crystal, space group, theory, estimated band gap [eV]
Pd1 V2, Pnma, ML-HSE06, 0.00
Ga1 La1 S4 Sr1, P2_1/m, ML-HSE06, 2.42
H4 I1 Li1, Immm, ML-HSE06, 5.60
V25O32, C2, ML-HSE06, 1.15